Surrogate-model predictions for materials that may not exist.

ML-r2SCAN+U shifted to the HSE06 gap run on Cr₅ErLaCsO₁₆ (P4mm, tetragonal) finished: refractive index at 589 nm for light polarized along c = 2.11
ML-r2SCAN shifted to the HSE06 gap run on ThVN3 (Cmcm) finished: refractive index at 589 nm for light polarized along c = 3.17